Rough figures, taken from calculations and perturbed at random

| Crystal | System | Method | Remark | Result |
|---|---|---|---|---|
| 4H-SiC | Mg on the Si site paired with a vacancy on the Si site | approximate HSE06 | Mg_Si–v_Si(-2) can rearrange into a lower defect; Mg_Si–v_Si can rearrange into a lower defect; v_Si can rearrange into a lower defect | binding energy (positive if they attract) (Mg_Si(-2) + v_Si(0) → Mg_Si–v_Si(-2)) -0.17 eV |
| monoclinic HfO2 | complex of the F-on-O substitution and a single C atom replacing O at nearest-neighbour separation | approximate HSE06 | - | thermodynamic charge transition level (+4/+2) from the valence band 2.53 eV |